A fitted model's guesses (not simulated directly).

ML-r2SCAN+U predicts that Cs6Cu5MoO10 [Cmce] has a predicted gap slope with log volume of -0.34 eV. ML-r2SCAN gives SnGe19Si12 [I-43m] a predicted gap slope with log volume of -0.98 eV. ML-r2SCAN predicts that Na4Al3Ge3O12F [P-43n] has a predicted gap slope with log volume of -3.66 eV. ML-r2SCAN+rVV10 predicts that C20H32Ag2N6O6As2 [P-1] has a predicted gap slope with log volume of 0.92 eV.